Rough figures, taken from calculations and perturbed at random.

Next is Ag(111) on ZrN(110) (rock salt structure), where approximate r2SCAN+rVV10 puts the W_sep at about 2.3 J/m^2.
If you need the W_sep for C2/m CuAl(001) on P4/mmm MnPd(001), approximate r2SCAN+rVV10 gives about 4.03 J/m^2.
Next is orthorhombic Rb2P3(011)/tetragonal Bi2OS2(001), where approximate r2SCAN+rVV10 puts the W_sep at 0.78 J/m^2.
The entry for Pnma BaH2(001) on Fm-3m MgO(100) records the approximate r2SCAN+rVV10 W_sep as 0.64 J/m^2.
According to approximate r2SCAN+rVV10, the W_sep for a CuAu(101)/Zr-terminated SrZrO3(010) stack (remark: this method failed a lab check: a work of adhesion's change between two substrates) equals 1.1 J/m^2.
In approximate r2SCAN+rVV10, the W_sep associated with tetragonal Sn(110)/orthorhombic BaCu2Se2(001) (remark: this method failed a lab check: work of separation) is about 1.56 J/m^2.
Within the approximate r2SCAN+rVV10 approximation, the W_sep for cubic SrTl(100)/orthorhombic LaYO3(100) (remark: this method failed a lab check: work of separation) takes the value about 1.00 J/m^2.
